Approximate values from a learned model for materials that may not exist (not simulated directly):

[ML-r²SCAN with HSE06's shift] amorphous Hf68Si16B16 oxide (remark: a learned potential made the glass; this method failed a lab check): predicted Tauc gap energy ET = 5.7 eV
[ML-r²SCAN with HSE06's shift] silicon magnesium phosphorus oxide glass (Si0.75Mg0.16P0.09O1.885) (remark: a learned potential made the glass; this method failed a lab check): predicted Tauc gap energy ET = 7.0 eV
[ML-r²SCAN with HSE06's shift] Sn-Ge-Hf-O glass (cation ratio Sn:Ge:Hf = 55:35:10) (remark: a learned potential made the glass; this method failed a lab check): predicted Tauc gap energy ET = 2.9 eV
[ML-r²SCAN with HSE06's shift] amorphous P29Si19Se52 (remark: a learned potential made the glass; this method failed a lab check): predicted Tauc gap energy ET = 2.0 eV
[ML-r²SCAN with HSE06's shift] silicon germanium aluminum oxide glass (Si0.35Ge0.33Al0.32O1.84) (remark: a learned potential made the glass; this method failed a lab check): predicted Tauc gap energy ET = 5.2 eV
[ML-r²SCAN with HSE06's shift] Si-Zr-O glass (cation ratio Si:Zr = 64:36) (remark: a learned potential made the glass; this method failed a lab check): predicted Tauc gap energy ET = 5.8 eV
[ML-r²SCAN with HSE06's shift] AlSiON glass (25.2 at.% Al, 14.8 at.% Si, 45 at.% O and 15 at.% N) (remark: a learned potential made the glass; this method failed a lab check): predicted Tauc gap energy ET = 5.3 eV
[ML-r²SCAN with HSE06's shift] aluminum hafnium boron oxide glass (Al0.48Hf0.35B0.17O1.675) (remark: a learned potential made the glass; this method failed a lab check): predicted Tauc gap energy ET = 5.9 eV
[ML-r²SCAN with HSE06's shift] SiBaON glass (33 at.% Si, 8.3 at.% Ba, 27.6 at.% O and 31.1 at.% N) (remark: a learned potential made the glass; this method failed a lab check): predicted Tauc gap energy ET = 4.7 eV
[ML-r²SCAN with HSE06's shift] Te-As-Si glass (22 at.% As and 13 at.% Si, balance Te) (remark: a learned potential made the glass; this method failed a lab check): predicted Tauc gap energy ET = 0.8 eV
[ML-r²SCAN with HSE06's shift] S-Ge-Nb-Si glass (17 at.% Ge, 9 at.% Nb and 7 at.% Si, balance S) (remark: a learned potential made the glass; this method failed a lab check): predicted Tauc gap energy ET = 2.0 eV
[ML-r²SCAN with HSE06's shift] Se-Ge-S glass (42 at.% Ge and 11 at.% S, balance Se) (remark: a learned potential made the glass; this method failed a lab check): predicted Tauc gap energy ET = 1.3 eV